Estimates, from a fitted model

ML-estimated bulk modulus [GPa]
Hf0.9Li0.1N1.2 | 211
LiBiW3O8 | 119
P-3m1 Te2Pd0.91Co0.09 | 62
Cd0.44Mn0.56Se | 51
Ce3Tl2Cr3B9O28 | 111
FeRuO3 | 227
Ba2Mn2RuO8 | 102
Zr2AlO0.56N0.44 | 155
Mn2SiCO5 | 97
Ti0.15Fe2.85O4 | 181
Ta0.79W0.21 | 216
ZnTe4P2 | 26.4
ScSmN2 | 185
Cs0.3Rb1.7 (#229) | 2.39
La3TlC | 58
Cu1.8Se0.85S0.15 | 80
phosphorus pentaiodide | 8.5
ZnIn2Si2O8 (#15) | 152
Tm3GaB | 76
LuSiAu2 | 129
VGe2W | 183
KFeP | 34.5
LiYSn | 56
LiZn2CdF7 | 78
Ni2As | 165
NdIO | 39.0
SmErAsHO6 | 120
K2BF5 | 22.0
CsAgS | 17.4
AgSi (#218) | 94
Hf0.6Nb0.4B2 | 263
CsYbF4 | 41.8